ML-DFT (r2SCAN) predicts that PdSc3 [Pm-3n, no. 223] has a N(E_F) of 1.04 per eV per atom.

ML-r²SCAN+rVV10 shifted to the HSE06 gap predicts that C7H6CoS4 [C2/c] has an energy at which direct absorption first reaches 10 per micrometre of 1.74 eV.